| Crystal | Functional | Interface energy per unit area [J/m^2] |
|---|---|---|
| LaPd₃/Si(111), with interfacial La | ML-DFT-r2SCAN | -0.52 |
| YPb₃/AlAs(110) | ML-DFT-r2SCAN | 0.23 |
| MoP/InGaAs₂(110) | ML-DFT-r2SCAN | 1.35 |
| NbSn2 on 3C-SiC(001) | ML-DFT-r2SCAN | 2.12 |